Estimates for ideal, clean interfaces

According to ML-estimated r²SCAN+rVV10, Ni (111) on LiGaO2 (010) (β-NaFeO2 structure) (remark: this method failed a lab check: a work of adhesion's change between two substrates) has a work of separation of 1.58 J/m².
At the ML-estimated r²SCAN+rVV10 level, TaAs (103) with a LaBi (100) overlayer shows a work of separation of 1.07 J/m².
According to ML-estimated r²SCAN+rVV10, Hf2S (10-10) with a Ta4AlC3 (0001) overlayer has a work of separation of 3.32 J/m².
According to ML-estimated r²SCAN+rVV10, Sr2PdO3 (001) with a NiAl (110) overlayer (remark: this method failed a lab check: work of separation) has a work of separation of 1.4 J/m².
According to ML-estimated r²SCAN+rVV10, TaB (001) with a Cu (111) overlayer has a work of separation of 3.79 J/m².
According to ML-estimated r²SCAN+rVV10, I41/amd YVO4(100) on R-3m Bi2Se3(0001) has a work of separation of 0.28 J/m².
At the ML-estimated r²SCAN+rVV10 level, Sn (100) on LiCl (001) (rock salt structure) (remark: this method failed a lab check: a work of adhesion's change between two substrates) shows a work of separation of 0.28 J/m².
According to ML-estimated r²SCAN+rVV10, Fm-3m Ca(111) on Pnma NiSi(001) has a work of separation of 2.36 J/m².
At the ML-estimated r²SCAN+rVV10 level, NdRhO3 (001) with a Cs2PtC2 (10-10) overlayer shows a work of separation of 0.74 J/m².
At the ML-estimated r²SCAN+rVV10 level, SrO (100) with a Ta5N6 (0001) overlayer (remark: this method failed a lab check: work of separation) shows a work of separation of 1.65 J/m².
At the ML-estimated r²SCAN+rVV10 level, I41/amd YSi2(001) on P4/nmm ZrS(001) shows a work of separation of 0.72 J/m².
According to ML-estimated r²SCAN+rVV10, Cr2AlC (10-10) with a Na (100) overlayer has a work of separation of 1.01 J/m².
At the ML-estimated r²SCAN+rVV10 level, I4mm Pb2ZrTiO6(110) [perovskite (100)] on P4/nmm AgLaOS(102) shows a work of separation of 1.47 J/m².
At the ML-estimated r²SCAN+rVV10 level, I-4 Ni3P(100) on I4/mmm In(101) shows a work of separation of 2.46 J/m².
According to ML-estimated r²SCAN+rVV10, bcc W (100) with a SrPd2 (100) overlayer has a work of separation of 3.61 J/m².
According to ML-estimated r²SCAN+rVV10, Fm-3m TiC(100) on R-3m RbDyS2(10-14) (remark: this method failed a lab check: work of separation) has a work of separation of 0.69 J/m².
At the ML-estimated r²SCAN+rVV10 level, Sr (0001) with a MnGa (001) overlayer shows a work of separation of 1.96 J/m².
At the ML-estimated r²SCAN+rVV10 level, Ti5Al2C3 (0001) with a ZrRh3 (110) overlayer shows a work of separation of 5.27 J/m².
At the ML-estimated r²SCAN+rVV10 level, Pnma MoGe2(001) on C2/c BiVO4(010) (remark: this method failed a lab check: work of separation) shows a work of separation of 1.35 J/m².
According to ML-estimated r²SCAN+rVV10, PbClF (001) with a BiTi8O7 (010) overlayer (remark: this method failed a lab check: work of separation) has a work of separation of 0.77 J/m².
At the ML-estimated r²SCAN+rVV10 level, ZrRh3 (100) with a NiSb (10-10) overlayer shows a work of separation of 2.97 J/m².
According to ML-estimated r²SCAN+rVV10, P42/mnm Ti2N(110) on R-3c LaCuO3(10-14) has a work of separation of 6.23 J/m².
At the ML-estimated r²SCAN+rVV10 level, AlGaAs2 (100) [zincblende (110)] with a CrB4 (100) overlayer (remark: this method failed a lab check: work of separation) shows a work of separation of 2.32 J/m².
At the ML-estimated r²SCAN+rVV10 level, P63mc GaN(11-20) on Pm-3m SrMnO3(100) shows a work of separation of 3.06 J/m².
According to ML-estimated r²SCAN+rVV10, P42/mnm RuO2(100) on P-3m1 TiSe2(0001) has a work of separation of 0.35 J/m².
At the ML-estimated r²SCAN+rVV10 level, P6/mmm FeSn(10-10) on Im-3m Mo(110) shows a work of separation of 3.12 J/m².
At the ML-estimated r²SCAN+rVV10 level, ScSi (010) with a Ti2GaC (0001) overlayer shows a work of separation of 2.86 J/m².
According to ML-estimated r²SCAN+rVV10, NdPt2 (100) with a RuB2 (110) overlayer has a work of separation of 3.25 J/m².
According to ML-estimated r²SCAN+rVV10, In6WO12 (11-20) with a PbBr2 (001) overlayer has a work of separation of 0.71 J/m².
According to ML-estimated r²SCAN+rVV10, P63/mmc Zr3Al3C5(0001) on Fm-3m Au(111) has a work of separation of 2.95 J/m².
According to ML-estimated r²SCAN+rVV10, NbPd3 (112) with a monoclinic MoO2 (10-1) overlayer has a work of separation of 2.42 J/m².
At the ML-estimated r²SCAN+rVV10 level, RbLaSe2 (0001) with a B (10-11) overlayer shows a work of separation of 0.36 J/m².